Estimated by a model fitted to DFT

| Compound | Theory | Remark | Work of separation [J/m²] |
|---|---|---|---|
| P42/mnm CrO2(110) on P-3m1 Li2CeP2(0001) | ML-r²SCAN+rVV10 | this method failed a lab check: work of separation | 1.28 |
| TiC(100) deposited on hexagonal MoTe2(0001) | ML-r²SCAN+rVV10 | this method failed a lab check: work of separation | 0.55 |
| Hf5Si3(10-11) deposited on KDyS2(10-14) | ML-r²SCAN+rVV10 | this method failed a lab check: work of separation | 1.45 |
| AgGaTe2(110) deposited on AgAlO2(10-10) | ML-r²SCAN+rVV10 | - | 0.62 |
| TiAl3(112) deposited on Rb3AuO(110) | ML-r²SCAN+rVV10 | this method failed a lab check: work of separation | 0.37 |
| TiGe2(010) deposited on Bi(0001) | ML-r²SCAN+rVV10 | - | 0.67 |
| Mg(0001)/PbWO4(001) (scheelite type) | ML-r²SCAN+rVV10 | this method failed a lab check: a work of adhesion's change between two substrates | 0.77 |
| SiO2(110) (I-42d) deposited on CdP2(010) | ML-r²SCAN+rVV10 | - | 1.68 |
| Pnma SrGd2O4(001) on R3m GeTe(11-20) | ML-r²SCAN+rVV10 | - | 0.61 |
| Ir4Si5(001) deposited on Au(100) | ML-r²SCAN+rVV10 | - | 2.76 |
| Mg4Nb2O9(0001) deposited on WSe2(0001) | ML-r²SCAN+rVV10 | - | 0.47 |
| Cmc21 HfGeTe4(010) on F-43m CdTe(110) | ML-r²SCAN+rVV10 | - | 0.16 |
| Ru7B3(10-10) deposited on V3Ge(100) | ML-r²SCAN+rVV10 | - | 5.62 |
| SrMg(110) deposited on Nb(111) | ML-r²SCAN+rVV10 | - | 2.06 |
| MgPSe3(0001) deposited on La2O2S(0001) | ML-r²SCAN+rVV10 | - | 0.29 |
| Os(0001) on TiO2(101) (rutile structure) | ML-r²SCAN+rVV10 | this method failed a lab check: a work of adhesion's change between two substrates | 1.63 |
| PdCoO2(01-12) deposited on YPt3(100) | ML-r²SCAN+rVV10 | - | 2.56 |
| Pd(111)/B-ended ScB2(0001) (aluminium diboride type) | ML-r²SCAN+rVV10 | this method has passed no lab check, and failed one on pairs that react | 4.68 |
| I-43d Y2C3(100) on I4/mmm Y2BiO2(001) | ML-r²SCAN+rVV10 | - | 1.83 |
| NiO(100) deposited on Ag2SiS3(001) | ML-r²SCAN+rVV10 | - | 0.76 |
| P-6m2 MoP(10-10) on P-3m1 SrMg2As2(0001) | ML-r²SCAN+rVV10 | this method failed a lab check: work of separation | 1.13 |
| P63/mmc Cr2AlC(0001) on P63/mmc Li3As(10-10) | ML-r²SCAN+rVV10 | this method failed a lab check: work of separation | 1.74 |
| Hf(0001)/La2SiO5(−101) (X1 oxyorthosilicate type) | ML-r²SCAN+rVV10 | this method failed a lab check: a work of adhesion's change between two substrates | 1.58 |
| Zr(0001) deposited on TaTe2(20-1) | ML-r²SCAN+rVV10 | - | 1.91 |